Estimates, from a fitted model

Columns: ML-estimated Vickers hardness [GPa]; ML-estimated Debye temperature θ_D [K]; ML-estimated formation enthalpy [eV atom⁻¹]; ML-estimated room-temperature thermal conductivity [W m⁻¹ K⁻¹]; ML-estimated bulk modulus [GPa]
Na-Cd compound NaCd3 (Cmcm): 1.13 196 -0.12 54 35.7
TlCNi2: 4.11 235 0.15 19.2 113
TiGe0.3Si0.7: 12.6 593 -0.75 10.7 142
zirconium molybdenum carbide (ZrMo4C5) (Fm-3m): 20.6 688 -0.32 25.3 309
Mg2Ce3N6Sb: 9.9 420 -1.28 4.82 128
Tm2FeS4: 3.34 277 -1.79 2.12 77
strontium cerium silver selenide (SrCeAgSe3): 1.77 214 -1.75 1.02 47.8
copper germanide (Cu2Ge): 4.33 317 -0.03 58 122
TmCuPdSe3: 2.26 205 -1.04 1.30 61
Be-In compound Be3In: 7.7 507 0.10 67 97
tantalum nickel germanide (Ta0.2Ni0.8Ge): 4.67 340 -0.32 17.8 153
Mn2.66Rh5B1.6C0.4: 6.6 362 -0.39 12.2 219
In-Pb compound In2Pb11: 0.315 98.1 -0.04 21.6 39.4
Ag7P0.3As0.7S6: 0.95 166 -0.16 0.305 45.7
Cu-Mn compound Cu0.9Mn0.1: 3.56 326 0.02 78 130
gallium hydride (GaH): 2.45 291 0.00 10.4 23.9
neodymium ytterbium oxide (Nd3Yb13O24): 9.0 393 -3.74 3.51 147
praseodymium phosphide (PrP3): 5.6 323 -0.92 2.52 68
Ti0.51Al0.49N: 24.5 933 -1.66 36.0 257
europium lanthanum thallium selenide (EuLaTlSe3): 1.44 178 -1.81 0.95 37.5
Co0.94Fe0.06SbS: 9.4 408 -0.43 5.7 114
LiCrO4Te: 5.4 400 -1.89 1.94 61
P2Sr3: 2.41 264 -1.20 1.77 41.6
iron copper antimonide (Fe5CuSb3): 4.36 299 -0.05 8.4 99
V3B4C: 26.9 1065 -0.75 64 267
aluminum cadmium copper selenide (AlCdCuSe3): 2.29 229 -0.75 1.42 64
lanthanum cobalt telluride (La6CoTe2): 2.36 170 -0.81 1.50 43.7
Mo-Fe compound Mo0.89Fe0.11: 6.8 440 0.02 25.7 262
PrIr1.55Si1.45C: 7.5 326 -0.76 11.3 181
Ru0.89Os0.08H0.0018Ir0.0282As2: 10.0 445 -0.37 10.4 159
strontium hydroxide chloride (Sr(OH)Cl): 1.32 274 -2.38 2.77 35.8
molybdenum yttrium carbide (Mo0.98Y0.02C): 21.5 734 -0.19 52 340